A fitted model's guesses for real and hypothetical materials:

ML-r²SCAN with HSE06 band edges predicts that a Zr-on-Lu substitution (ZrLu) in Lu₃ScO₆ (space group R3̄) (remark: further charges may be stable) has a transition level above valence band (+1/0) of 5.24 eV. ML-r²SCAN with HSE06 band edges predicts that a Fe-on-Zn substitution (FeZn) in Ag₄ZnP₁₂ (space group P2₁/c) (remark: further charges may be stable) has a transition level above valence band (+1/0) of 0.20 eV. ML-r²SCAN with HSE06 band edges gives F on O's site in CaPdP2O7 (space group Imma) (remark: further charges may be stable) a transition level above valence band (+1/0) of 1.27 eV. ML-r²SCAN with HSE06 band edges gives a vacancy on the O sublattice (VO) in Ba₃WO₆ (space group R3̄) (remark: further charges may be stable) a transition level above valence band (+1/0) of 3.92 eV. ML-DD-RSH-CAM predicts that a Ta-on-O substitution (TaO) in MoO₃ (space group Pnma) (remark: further charges may be stable) has a transition level above valence band (+1/0) of 3.41 eV. ML-r²SCAN with HSE06 band edges predicts that a vacancy on the O sublattice (VO) in GaAsO₄ (space group Imma) (remark: further charges may be stable) has a transition level above valence band (+1/0) of 1.93 eV. ML-r²SCAN+rVV10 with HSE06 band edges gives Co on Na's site in Na4ZnCdCo2O8 (space group P21/m) (remark: further charges may be stable) a transition level above valence band (+1/0) of 1.85 eV. ML-DD-RSH-CAM gives Sb on Se's site in Sc2Se3 (space group Fddd) (remark: further charges may be stable) a transition level above valence band (+1/0) of 0.64 eV. ML-HSE06 predicts that a vacancy on the O sublattice (VO) in Sr₂CuBO₃S (space group P4/nmm) (remark: further charges may be stable) has a transition level above valence band (+1/0) of 1.12 eV. ML-r²SCAN with HSE06 band edges predicts that W on the Lu site (WLu) in Lu₂WO₆ (space group P2₁2₁2₁) (remark: further charges may be stable) has a transition level above valence band (+1/0) of 3.84 eV. ML-DD-RSH-CAM predicts that a W-on-Ta substitution (WTa) in Ba₅Ta₄O₁₅ (space group P3̄m1) (remark: further charges may be stable) has a transition level above valence band (+1/0) of 4.34 eV. ML-DD-RSH-CAM predicts that a Cr-on-Cu substitution (CrCu) in LiSrCuO₂ (space group Cm) (remark: further charges may be stable) has a transition level above valence band (+1/0) of 2.72 eV. ML-HSE06 gives Li in an interstitial position (Liᵢ) in ZnCO₃ (space group R3̄c) (remark: further charges may be stable) a transition level above valence band (+1/0) of 4.70 eV. ML-HSE06 gives I on Se's site in SrGa2(SeO3)4 (space group P-1) (remark: further charges may be stable) a transition level above valence band (+1/0) of 2.43 eV. ML-HSE06 gives a Fe-on-Ni substitution (FeNi) in NiCdS₂ (space group P4̄m2) (remark: further charges may be stable) a transition level above valence band (+1/0) of 0.82 eV. ML-r²SCAN+rVV10 with HSE06 band edges predicts that interstitial H in VO(PO4) (space group P4/n) (remark: further charges may be stable) has a transition level above valence band (+1/0) of 2.04 eV.